formula & symmetry & system & functional & remark & midgap formation energy [eV] \\
\hline
Na2CsP11 & No. 4 & O_{Na} defect, at the defect's most favorable μ limit & ML-r2SCAN with HSE06 band edges & further charges may be stable & 1.53 \\
Mg2Ge & No. 225 & Rh_{Mg} defect, at the defect's most favorable μ limit & ML-r2SCAN with HSE06 band edges & further charges may be stable & 2.00 \\